Estimates, from a fitted model

# ML-estimated band gap [electronvolts]; ML-estimated high-frequency dielectric constant
CuSb2SiSe6 (space group R-3), 1.17, 11.3
Na3Mn5Mo3Se2O24, 2.33, 3.72
GeSbTe3, 0.43, 23.8
LiBa2Al0.85Y0.15S4, 3.65, 4.60
Al0.87Ga0.13As0.56Sb0.44, 1.55, 9.5
Se2SnTe2S2 (space group P21/m), 0.99, 12.7
Rb3Yb9TlF31, 5.00, 2.26
Al1.36As0.64Te0.006, 1.18, 12.6
Zn4In7PSeS12, 2.28, 6.0
K2PdO3, 1.29, 4.32
Ba2.85Pb0.15LaNb3O12, 3.87, 4.57
SrMoN2, 0.83, 10.6
KNd3As2S10, 2.33, 6.1
ZnY2Se3S, 2.08, 5.9
NaInAl4S8, 3.13, 4.74
Ba4Si3S9Cl2, 3.81, 4.13
SrCuOF, 2.87, 3.61
Cu2Ge0.1Ga0.9AlSe4, 2.03, 7.0
CeY0.1La0.9O3, 2.79, 4.05
K4ZrSn4Hg6S18, 2.30, 5.4
SnSb1.7Bi0.3Te4, 0.31, 44.2
LiCd4P3, 0.96, 11.9
ZrGeO3, 3.24, 4.65
Li2Cd3(SiSe4)2, 2.71, 5.7